{"compound": "melt-quenched amorphous 75.6SnO2·20.7SiO2·3.6Y2O3", "method": "ML-r²SCAN+rVV10", "remark": "a learned potential made the glass", "mass density [g/cm3]": 5.64}
{"compound": "melt-quenched amorphous Si0.82Mg0.18O0.36N0.973", "method": "ML-r²SCAN+rVV10", "remark": "a learned potential made the glass", "mass density [g/cm3]": 2.92}
{"compound": "SiGe(100) with a VN overlayer", "method": "ML-r²SCAN with HSE06 band edges", "remark": "this method failed a lab check", "Schottky barrier Φ_n [eV]": 0.89}
{"compound": "La3Ge2Si", "space_group": "C2/m", "system": "(010) surface", "method": "ML-r2SCAN", "work function Φ [eV]": 3.24}
{"compound": "TiSnO4", "space_group": "Pmma", "method": "ML-r²SCAN+U", "hole mass [m_e]": 2.00}
{"compound": "LaZnAsO", "space_group": "P4/nmm", "system": "at 300 K", "method": "ML-r2SCAN", "κ_lat without phonon-isotope scattering [W/(m·K)]": 6.3}
{"compound": "Ba8NiSn2", "space_group": "C2/m", "method": "ML-r2SCAN", "estimated band gap E_g [eV]": 0.00}
{"compound": "FeBO3(10-14) (R-3c)/HfSe3(101) (P21/m) interface", "method": "ML-r²SCAN+rVV10 with HSE06 band edges", "valence band discontinuity ΔE_v (positive if higher in the film) [eV]": -2.88}
{"compound": "P4/nmm BaHCl(001) on Pnma IrGe(101)", "method": "ML-r²SCAN+rVV10", "remark": "this method failed a lab check", "separation work [J m⁻²]": 0.48}
{"compound": "SrHf2O5", "space_group": "Cmcm", "system": "(010) surface, from the bulk band edges", "method": "ML-r2SCAN", "ionization energy [eV]": 6.15}
{"compound": "NdSc3O6", "space_group": "Ia-3", "system": "neodymium monovacancy", "method": "ML-HSE06", "remark": "further charges may be stable; 4f levels left out", "transition level ε(+1/0) measured from the VBM [eV]": 1.17}
{"compound": "melt-quenched amorphous Ga49Se34S17", "method": "ML-r2SCAN", "remark": "a learned potential made the glass", "static relative permittivity": 12.5}
{"compound": "Ba3Cu on amorphous HfO2", "method": "ML-r2SCAN", "remark": "a learned potential made the glass; this method failed a lab check", "effective work function of the metal on the dielectric [eV]": 3.25}
{"compound": "CaLa2Cu2", "space_group": "P4/mbm", "method": "ML-r2SCAN", "shear modulus G [GPa]": 11.0}
{"compound": "Zn6Sn6Hg10Te3S19", "space_group": "P21/c", "system": "temperature: 300", "method": "ML-r²SCAN+rVV10", "average LTC at 300 K excluding isotope scattering, from r2SCAN Boltzmann transport calculations [W/(m·K)]": 0.44}
{"compound": "Ga0.5In0.5P/In0.125Al0.875As0.125P0.875 heterostructure, (001) orientation, at the in-plane lattice constant of GaAs", "method": "ML-HSE06 + SOC", "remark": "this method failed a lab check", "valence band discontinuity ΔE_v (positive if higher in the first layer) [eV]": 0.31}